# Learned estimates of DFT results for possibly hypothetical materials

We ran ML-r2SCAN with HSE06 band edges on a F-on-O substitution in Sr9Ca2Hf2Mo3O24 (P21/c) (remark: further charges may be stable) and found that its E(+1/0) - E_VBM is 3.1 eV.

We ran ML-DD-RSH-CAM on a Ni-on-Zn substitution in CuZn2AlS4 (copper zinc aluminum sulfide) (I-42m) (remark: further charges may be stable) and found that its E(+1/0) - E_VBM is 1.0 eV.

When a Sr vacancy in strontium fluorochloride (P4/nmm) is calculated with ML-r2SCAN with HSE06 band edges (remark: further charges may be stable), the E(+1/0) - E_VBM is 0.9 eV.

When F on O's site in Na2HgO2 (I4/mmm) is calculated with ML-HSE (remark: further charges may be stable), the E(+1/0) - E_VBM is 1.6 eV.

When a native N interstitial in sodalite-type Mg4P6N12S is calculated with ML-r2SCAN with HSE06 band edges (remark: further charges may be stable), the E(+1/0) - E_VBM is 1.8 eV.

When O vacancy in YNbO4 (C2/c) is calculated with ML-HSE (remark: further charges may be stable), the E(+1/0) - E_VBM is 3.9 eV.

We ran ML-DD-RSH-CAM on a Sb vacancy in Ca4Sb2O (I4/mmm) (remark: further charges may be stable) and found that its E(+1/0) - E_VBM is 1.8 eV.

We ran ML-r2SCAN with HSE06 band edges on O vacancy in ErNbO4 (C2/c) (remark: further charges may be stable; 4f levels left out) and found that its E(+1/0) - E_VBM is 3.9 eV.

We ran ML-HSE on the H interstitial in Ca2Y2Al2B2S11 (C2/m) (remark: further charges may be stable) and found that its E(+1/0) - E_VBM is 2.0 eV.

We ran ML-r2SCAN with HSE06 band edges on a Te-on-Sb substitution in AgNiSbS3 (P212121) (remark: further charges may be stable) and found that its E(+1/0) - E_VBM is 1.1 eV.

When a Tl-on-Pu antisite defect in Tl4La3PuS8 (thallium lanthanum plutonium sulfide) (R-3m) is calculated with ML-HSE (remark: further charges may be stable), the E(+1/0) - E_VBM is 0.4 eV.

We ran ML-DD-RSH-CAM on a Fe-on-Ga substitution in CuGa2AsS2 (I-4m2) (remark: further charges may be stable) and found that its E(+1/0) - E_VBM is 0.0 eV.

We ran ML-HSE on O vacancy in Ba3V2O7 (P21/m) (remark: further charges may be stable) and found that its E(+1/0) - E_VBM is 1.6 eV.

When an Al-on-Mg substitution in MgHgSe2 (magnesium mercury selenide) (P3m1) is calculated with ML-r2SCAN+rVV10 with HSE06 band edges (remark: further charges may be stable), the E(+1/0) - E_VBM is 1.2 eV.

We ran ML-HSE on O vacancy in Sr6Ca2Si5O18 (P4/mmm) (remark: further charges may be stable) and found that its E(+1/0) - E_VBM is 3.7 eV.

We ran ML-HSE on a Sr-on-Ra substitution in Ra(BF4)2 (C2/m) (remark: further charges may be stable) and found that its E(+1/0) - E_VBM is 2.2 eV.

We ran ML-HSE on a Mg-on-Na substitution in Na2PtH6 (sodium platinum hydride) (Fm-3m) (remark: further charges may be stable) and found that its E(+1/0) - E_VBM is 4.5 eV.

We ran ML-r2SCAN with HSE06 band edges on a Zr-on-Te substitution in SrGa2Te4 (strontium gallium telluride) (I422) (remark: further charges may be stable) and found that its E(+1/0) - E_VBM is 0.9 eV.

We ran ML-HSE on a Bi vacancy in LaY17Bi6O36 (lanthanum yttrium bismuth oxide) (P1) (remark: further charges may be stable) and found that its E(+1/0) - E_VBM is 0.8 eV.

We ran ML-HSE on a Mg-on-As antisite defect in MgAs2O6 (P42/mnm) (remark: further charges may be stable) and found that its E(+1/0) - E_VBM is 0.1 eV.

We ran ML-r2SCAN with HSE06 band edges on a C-on-O substitution in BiGa3O6 (bismuth gallium oxide) (P21/c) (remark: further charges may be stable) and found that its E(+1/0) - E_VBM is 2.2 eV.

When a W-on-Ta substitution in tantalum oxynitride (C2/m) is calculated with ML-HSE (remark: further charges may be stable), the E(+1/0) - E_VBM is 2.8 eV.

When an Al-on-Mg substitution in Mg2Cd3Se5 (magnesium cadmium selenide) (I-4m2) is calculated with ML-HSE (remark: further charges may be stable), the E(+1/0) - E_VBM is 2.2 eV.

When P vacancy in MgP2 (Pna21) is calculated with ML-DD-RSH-CAM (remark: further charges may be stable), the E(+1/0) - E_VBM is 1.3 eV.